Surrogate-model predictions

## Pm-3m Pd3Sn(111) on P213 PdGa(110)
estimated r2SCAN+rVV10 results
work of separation: 2.53 J/m^2

## Im-3m Li(110) on C2/c Ba2ZnO3(001)
estimated r2SCAN+rVV10 results
remark: this method failed a lab check: work of separation
work of separation: 1.05 J/m^2

## InI(001)/AlAs(110) junction
estimated r2SCAN+rVV10 results
work of separation: 0.52 J/m^2

## Fe(110) bonded to FeB-type HfSi(210)
estimated r2SCAN+rVV10 results
remark: this method has passed no lab check, and failed one on pairs that react
work of separation: 3.88 J/m^2